{"compound": "La0.5Y0.5Ga0.5Lu0.5O3/NaSbO3 on KNbO3(001)", "method": "an ML model of a dielectric-dependent hybrid with spin–orbit coupling", "remark": "this method failed a lab check", "hole barrier from La₀.₅Y₀.₅Ga₀.₅Lu₀.₅O₃ into NaSbO₃ [eV]": 0.82}